A fitted model's guesses for real and hypothetical materials (not calculations):

ML-r2SCAN run on BaSr₂WO₆ in No. 14, temperature: 300 finished: κL (avg., isotopically pure, 300 K, r2SCAN-BTE) = 1.45 W m-1 K-1
ML-r²SCAN+rVV10 run on Ga₂GeS in No. 151, temperature: 300 finished: κL (avg., isotopically pure, 300 K, r2SCAN-BTE) = 8.1 W m-1 K-1
ML-r2SCAN run on YAuOSe in No. 4, temperature: 300 finished: κL (avg., isotopically pure, 300 K, r2SCAN-BTE) = 1.90 W m-1 K-1
ML-r²SCAN+U run on SrMnP2O7 in P-1, at 300 K finished: isotopically pure lattice thermal conductivity = 1.79 W m-1 K-1
ML-r²SCAN+rVV10 run on GeBi2Se4 in R3m finished: κL (avg., isotopically pure, 300 K, r2SCAN-BTE) = 1.57 W m-1 K-1
ML-r2SCAN run on Ba₃CuRhO₆ in No. 11, calculated at 300 K finished: isotopically pure lattice thermal conductivity = 4.0 W m-1 K-1
ML-r2SCAN run on Ac₂GeO₄F₂ in No. 1 finished: κL (avg., isotopically pure, 300 K, r2SCAN-BTE) = 2.04 W m-1 K-1
ML-r²SCAN+rVV10 run on CdP2 in I4122 finished: κL (avg., isotopically pure, 300 K, r2SCAN-BTE) = 5.6 W m-1 K-1